Q: What does ML-r2SCAN+rVV10 give for amorphous Sn₁₄Ge₄₂Se₄₄ (remark: a learned potential made the glass)?
A: The tensile modulus is 34.8 GPa.

Task: estimate the ML-r2SCAN+rVV10 result for amorphous 52Y₂O₃·48Nb₂O₅ (remark: a learned potential made the glass).
Answer: tensile modulus 99 GPa

Q: What does ML-r2SCAN+rVV10 give for amorphous Ge34Sb15Te25Se26 (remark: a learned potential made the glass)?
A: The tensile modulus is 25.9 GPa.

Q: What does ML-r2SCAN+rVV10 give for amorphous 52.1SiO₂·26SnO₂·17.7ZrO₂·4.2Ga₂O₃ (remark: a learned potential made the glass)?
A: The tensile modulus is 81 GPa.

Task: estimate the ML-r2SCAN+rVV10 result for amorphous Si₄₄H₅₆ (at.%, density 2.042 g/cm³) (remark: a learned potential made the glass).
Answer: tensile modulus 70 GPa

Task: estimate the ML-r2SCAN+rVV10 result for amorphous (In₂O₃)₀.₅₁₅(SnO₂)₀.₄₀₉(ZnO)₀.₀₇₆ (remark: a learned potential made the glass).
Answer: tensile modulus 113 GPa

Q: What does ML-r²SCAN give for amorphous P41Co25B34 (remark: a learned potential made the glass; the modulus is about 15% above a fully relaxed glass's)?
A: The tensile modulus is 143 GPa.

Q: What does ML-r2SCAN+rVV10 give for amorphous B53As47 oxynitride with 65% N (remark: a learned potential made the glass)?
A: The tensile modulus is 91 GPa.